# Learned estimates of DFT results for possibly hypothetical materials (not first-principles results)

We ran ML-r²SCAN on the Mo$_3$Ir$_4$Pb$_8$SiO$_{24}$ (100) surface [I4mm, #107] and found that its ionization potential (IP) is 4.69 eV.
We ran ML-r²SCAN on the zirconium(IV) molybdate (10-11) surface [P-3m1, #164] and found that its ionization potential (IP) is 8.75 eV.
We ran ML-r²SCAN on a (201) slab of Li$_2$YPuS$_4$ (lithium yttrium plutonium sulfide) [P2/m, #10] and found that its ionization potential (IP) is 4.49 eV.
When a (101) slab of Ba$_5$Bi$_2$O$_2$ (barium bismuth oxide) [P4/mmm, #123] is calculated with ML-r²SCAN, the ionization potential (IP) is 2.65 eV.
When the strontium silicofluoride (102) surface [P4$_2$/mcm, #132] is calculated with ML-r²SCAN, the ionization potential (IP) is 9.22 eV.
When the (001) surface of Hg2GeO4 [Fddd] is calculated with ML-r²SCAN, the ionization potential (IP) is 7.07 eV.
We ran ML-r²SCAN on a (100) slab of RbBa$_2$I$_5$ (rubidium barium iodide) [P2$_1$/c, #14] and found that its ionization potential (IP) is 6.25 eV.
We ran ML-r2SCAN+D4 on the barium monotelluride (10-11) surface [P-3m1, #164] and found that its ionization potential (IP) is 4.47 eV.
We ran ML-r²SCAN on the Cr$_2$Zn$_3$TeO$_{12}$ (010) surface [P2/c, #13] and found that its ionization potential (IP) is 7.66 eV.
When a (111) slab of La$_2$AuScS$_6$ (lanthanum gold scandium sulfide) [Ibca, #73] is calculated with ML-r²SCAN, the ionization potential (IP) is 5.73 eV.
When a (111) slab of potassium molybdate(VI) [Fd-3m, #227] is calculated with ML-r²SCAN, the ionization potential (IP) is 5.22 eV.
When the gadolinium stannate (11-2) surface [C2/c, #15] is calculated with ML-r²SCAN, the ionization potential (IP) is 6.33 eV.
We ran ML-r2SCAN+rVV10 on a (10-12) slab of Ca$_3$Sn$_2$S$_7$ (calcium tin sulfide) [P6$_3$, #173] and found that its ionization potential (IP) is 5.38 eV.
We ran ML-r²SCAN on the (51-1) surface of Ca5MnO6 [C2/m] and found that its ionization potential (IP) is 2.95 eV.
When the Ba$_4$SbBr$_5$ (112) surface [Immm, #71] is calculated with ML-r²SCAN, the ionization potential (IP) is 3.82 eV.
When a (001) slab of Al$_2$MoO$_5$ (aluminum molybdenum oxide) [C2/m, #12] is calculated with ML-r²SCAN, the ionization potential (IP) is 5.50 eV.